an Au$_{2}$Pb/ZnO(0001) Schottky junction was studied in ML-r2SCAN with HSE06 band edges (remark: this method failed a lab check), where its φ$_{Bn}$ equals -0.24 eV.
a rhombohedral Sr$_{3}$SnO$_{4}$(11$\bar{2}$0) slab in R3m was studied in ML-DFT-r2SCAN, where its H$_{2}$O adsorption energy (r2SCAN) equals -1.04 eV.